Estimates for ideal, clean interfaces

surrogate r2SCAN+rVV10 gives a film of α-Cr2O3(01-12) on trirutile MgTa2O6(101) a work of separation of 1.48 J/m².
surrogate r2SCAN+rVV10 predicts that a film of tetragonal BaSrTi2O6(100) [perovskite (110)] on orthorhombic LaCrO3(100) has a work of separation of 3.05 J/m².
surrogate r2SCAN+rVV10 predicts that Pna21 ZnGeN2(100) on R-3m RbTbSe2(10-11) has a work of separation of 0.64 J/m².
surrogate r2SCAN+rVV10 gives a film of C40 NbGe2(10-11) on cubic Li2S(111) (remark: this method failed a lab check: work of separation) a work of separation of 0.62 J/m².
surrogate r2SCAN+rVV10 gives a film of cubic GaAs(111)A on rhombohedral KSmS2(0001) a work of separation of 0.34 J/m².
surrogate r2SCAN+rVV10 predicts that P-3m1 ZrTe2(0001) on Cmc21 Al4CO4(110) (remark: this method failed a lab check: work of separation) has a work of separation of 0.25 J/m².
surrogate r2SCAN+rVV10 predicts that a film of zinc-blende ZnTe(110) on orthorhombic Ag2O3(010) has a work of separation of 2.55 J/m².
surrogate r2SCAN+rVV10 predicts that a film of TiSi2(010) [Cmcm] on orthorhombic Cd2GeAs4(001) (remark: this method failed a lab check: work of separation) has a work of separation of 1.73 J/m².
surrogate r2SCAN+rVV10 gives a film of cubic CsAu(110) on cubic ZnS(110) a work of separation of 0.46 J/m².
surrogate r2SCAN+rVV10 gives a film of orthorhombic FeAl6(100) on cubic TbNiSb(110) (remark: this method failed a lab check: work of separation) a work of separation of 2.15 J/m².
surrogate r2SCAN+rVV10 gives a film of C15 YNi2(100) on A15 Nb3Au(100) a work of separation of 4.24 J/m².
surrogate r2SCAN+rVV10 predicts that a film of rock-salt HoAs(100) on monoclinic Ni3Sn4(001) has a work of separation of 1.29 J/m².
surrogate r2SCAN+rVV10 predicts that a film of monoclinic Nb2Se3(10-1) on hexagonal LaZn5(11-21) has a work of separation of 1.08 J/m².
surrogate r2SCAN+rVV10 predicts that Fm-3m NbN(100) on P21/c NdSe2(100) (remark: this method failed a lab check: work of separation) has a work of separation of 1.21 J/m².
surrogate r2SCAN+rVV10 gives P63/mmc Pt2B(0001) on Fd-3m Mg2GeO4(111) (remark: this method failed a lab check: work of separation) a work of separation of 2.05 J/m².
surrogate r2SCAN+rVV10 gives a film of tetragonal WSi2(001) on defect chalcopyrite ZnIn2Se4(100) (remark: this method failed a lab check: work of separation) a work of separation of 0.94 J/m².
surrogate r2SCAN+rVV10 gives a film of orthorhombic RuSb2(010) on trigonal SrMg2N2(0001) a work of separation of 0.73 J/m².
surrogate r2SCAN+rVV10 gives P6/mmm VB2(10-12) on I41/amd MoB(001) a work of separation of 5.05 J/m².
surrogate r2SCAN+rVV10 predicts that a film of fcc Co(100) on orthorhombic Nb2B3(010) has a work of separation of 4.32 J/m².
surrogate r2SCAN+rVV10 predicts that a film of cubic TbHg(110) on δ-ZnCl2(010) (remark: this method failed a lab check: work of separation) has a work of separation of 1.5 J/m².
surrogate r2SCAN+rVV10 gives a film of orthorhombic Ag3Sn(021) on bcc Nb(110) a work of separation of 2.82 J/m².
surrogate r2SCAN+rVV10 gives F-43m ScNiSb(110) on P42/mnm TiO2(101) a work of separation of 1.59 J/m².
surrogate r2SCAN+rVV10 predicts that a film of hexagonal Hf(0001) on L12 VRh3(111) has a work of separation of 5.31 J/m².
surrogate r2SCAN+rVV10 gives a film of orthorhombic Fe3Al2Si4(010) on perovskite YScO3(110) (remark: this method failed a lab check: work of separation) a work of separation of 1.85 J/m².
surrogate r2SCAN+rVV10 predicts that a film of rhombohedral LiPb(01-12) on PbFCl-type BaHCl(001) (remark: this method failed a lab check: work of separation) has a work of separation of 0.3 J/m².
surrogate r2SCAN+rVV10 predicts that a film of tetragonal Y2BiO2(101) on trigonal CaI2(0001) (remark: this method failed a lab check: work of separation) has a work of separation of 0.27 J/m².
surrogate r2SCAN+rVV10 gives a film of hexagonal FeSn(10-10) on orthorhombic IrSi(011) a work of separation of 2.61 J/m².
surrogate r2SCAN+rVV10 gives a film of hexagonal Ru2B3(10-12) on rhombohedral MoB2(10-11) a work of separation of 5.11 J/m².
surrogate r2SCAN+rVV10 gives the rutile-structured ZnF2(100)/Sn(100) interface (remark: this method has passed no lab check, and failed one on pairs that react) a work of separation of 0.32 J/m².
surrogate r2SCAN+rVV10 gives a film of tetragonal Ta5Si3(101) on tetragonal CuAl2(110) a work of separation of 3.46 J/m².
surrogate r2SCAN+rVV10 predicts that P-62m Pt2Ge(10-10) on Pm-3m TmAu(100) has a work of separation of 4.12 J/m².
surrogate r2SCAN+rVV10 predicts that a film of hexagonal PbI2(0001) [4H polytype] on cubic Na2S(111) has a work of separation of 0.24 J/m².